# Properties predicted by machine learning for real and hypothetical materials (not simulated directly)

Calculations on amorphous Si64Zn15Zr11Ge10 oxide with ML-r2SCAN with HSE06's shift (remark: a learned potential made the glass; this method failed a lab check) yield an estimated Tauc bandgap Eg of 5.8 eV. With ML-r2SCAN with HSE06's shift, we obtain for Ga27Ge4Te40S29 glass (at.%) (remark: a learned potential made the glass; this method failed a lab check) an estimated Tauc bandgap Eg of 0.9 eV. Calculations on amorphous Ni61B18Al14P7 oxide with ML-r2SCAN with HSE06's shift (remark: a learned potential made the glass; this method failed a lab check) yield an estimated Tauc bandgap Eg of 4.6 eV. With ML-r2SCAN with HSE06's shift, we obtain for amorphous Pb54Zr46 oxide (remark: a learned potential made the glass; this method failed a lab check) an estimated Tauc bandgap Eg of 3.1 eV. With ML-r2SCAN with HSE06's shift, we obtain for (Ta2O5)0.426(Y2O3)0.213(SiO2)0.361 glass (remark: a learned potential made the glass; this method failed a lab check) an estimated Tauc bandgap Eg of 5.0 eV. With ML-r2SCAN with HSE06's shift, we obtain for Al0.56Zr0.18Ca0.16Si0.1O0.78N0.52 glass (remark: a learned potential made the glass; this method failed a lab check) an estimated Tauc bandgap Eg of 4.0 eV. With ML-r2SCAN with HSE06's shift, we obtain for amorphous Zn60W20N15S5 oxide (remark: a learned potential made the glass; this method failed a lab check) an estimated Tauc bandgap Eg of 4.0 eV. Calculations on Si35As18Sb34Te13 glass (at.%) with ML-r2SCAN with HSE06's shift (remark: a learned potential made the glass; this method failed a lab check) yield an estimated Tauc bandgap Eg of 0.5 eV. With ML-r2SCAN with HSE06's shift, we obtain for Hf0.66Al0.34O0.732N0.732 glass (remark: a learned potential made the glass; this method failed a lab check) an estimated Tauc bandgap Eg of 3.5 eV. With ML-r2SCAN with HSE06's shift, we obtain for Ge8Sb26Se66 glass (at.%) (remark: a learned potential made the glass; this method failed a lab check) an estimated Tauc bandgap Eg of 1.5 eV. With ML-r2SCAN with HSE06's shift, we obtain for (SiO2)0.68(HfO2)0.28(TiO2)0.04 glass (remark: a learned potential made the glass; this method failed a lab check) an estimated Tauc bandgap Eg of 5.1 eV. With ML-r2SCAN with HSE06's shift, we obtain for (TiO2)0.7(SiO2)0.18(PbO)0.12 glass (remark: a learned potential made the glass; this method failed a lab check) an estimated Tauc bandgap Eg of 4.0 eV. With ML-r2SCAN with HSE06's shift, we obtain for amorphous Al81Ti12Hf7 oxide (remark: a learned potential made the glass; this method failed a lab check) an estimated Tauc bandgap Eg of 4.4 eV. With ML-r2SCAN with HSE06's shift, we obtain for As11Se70S19 glass (at.%) (remark: a learned potential made the glass; this method failed a lab check) an estimated Tauc bandgap Eg of 1.6 eV. With ML-r2SCAN with HSE06's shift, we obtain for amorphous Si44Mg25Al21B10 oxynitride with 77% N (remark: a learned potential made the glass; this method failed a lab check) an estimated Tauc bandgap Eg of 4.5 eV. Calculations on (HfO2)0.742(Sc2O3)0.176(La2O3)0.082 glass with ML-r2SCAN with HSE06's shift (remark: a learned potential made the glass; this method failed a lab check) yield an estimated Tauc bandgap Eg of 5.5 eV. With ML-r2SCAN with HSE06's shift, we obtain for (HfO2)0.81(Nb2O5)0.167(La2O3)0.024 glass (remark: a learned potential made the glass; this method failed a lab check) an estimated Tauc bandgap Eg of 4.4 eV. With ML-r2SCAN with HSE06's shift, we obtain for amorphous H46Al31B23 oxynitride with 5% N (remark: a learned potential made the glass; this method failed a lab check) an estimated Tauc bandgap Eg of 6.4 eV. With ML-r2SCAN with HSE06's shift, we obtain for (ZnO)0.677(GeO2)0.148(In2O3)0.058(WO3)0.116 glass (remark: a learned potential made the glass; this method failed a lab check) an estimated Tauc bandgap Eg of 3.3 eV. Calculations on amorphous Al41S39Te20 with ML-r2SCAN with HSE06's shift (remark: a learned potential made the glass; this method failed a lab check) yield an estimated Tauc bandgap Eg of 2.0 eV. Calculations on (SiO2)0.74(WO3)0.26 glass with ML-r2SCAN with HSE06's shift (remark: a learned potential made the glass; this method failed a lab check) yield an estimated Tauc bandgap Eg of 4.6 eV. With ML-r2SCAN with HSE06's shift, we obtain for amorphous Sb14Te61Ga13S12 (remark: a learned potential made the glass; this method failed a lab check) an estimated Tauc bandgap Eg of 0.7 eV. Calculations on Si0.96B0.04O1.1N0.59 glass with ML-r2SCAN with HSE06's shift (remark: a learned potential made the glass; this method failed a lab check) yield an estimated Tauc bandgap Eg of 5.4 eV. Calculations on (SiO2)0.829(Al2O3)0.105(BaO)0.066 glass with ML-r2SCAN with HSE06's shift (remark: a learned potential made the glass; this method failed a lab check) yield an estimated Tauc bandgap Eg of 6.8 eV.